Approximate values: calculated results with some random noise added.

Approximate HSE06 predicts the pair binding energy for neutral defects (positive if bound) for a defect pair of Sn at the Hf position and W at the Hf position (Sn_{Hf}–W_{Hf}) in baddeleyite-type hafnium oxide to be about 0.18 eV.
The approximate r²SCAN+rVV10 with HSE06 band edges data give the CBM of Ga2O3 relative to GeAsSe for a rhombohedral Ga2O3(01-12)/GeAsSe(001) heterostructure as about 1.10 eV.
The change in the band offsets of Al0.25Ga0.75N relative to GaN for Al- or Ga-site Sc at the Al0.25Ga0.75N-on-GaN(0001) interface (0.95×10¹⁴ per cm²), according to approximate r2SCAN, is 0.03 eV.
Checked the approximate HSE06 + spin-orbit coupling VBM of Si0.75Ge0.15625Sn0.09375 relative to Si0.46875Ge0.53125 for Si0.75Ge0.15625Sn0.09375/Si0.46875Ge0.53125 on Si0.75Ge0.25(110) and got about -0.01 eV.
We consider monolayer LaOCl stacked on monolayer GeI2 (remark: this method failed a lab check: barrier for holes), for which the approximate r²SCAN+rVV10 with HSE06 band edges VBM of GeI2 relative to LaOCl is about 1.3 eV.
According to approximate HSE06, the pair binding energy for neutral defects (positive if bound) for a defect pair of B at the Si position and Ge at the Si position (B_{Si}–Ge_{Si}) in 4H-silicon carbide (#186) equals about 0.1 eV.
Property: pair binding energy for Sr_{Hf}× + V_{O}•• -> (Sr_{Hf}-V_{O})•• (positive if bound); system: a defect pair of Sr at the Hf position and an O-site vacancy (Sr_{Hf}–V_{O}) in o-hafnium oxide (#29) (remark: the host may rearrange around Sr_Hf–v_O(+2)); approximate PBE0 value: 0.8 eV.
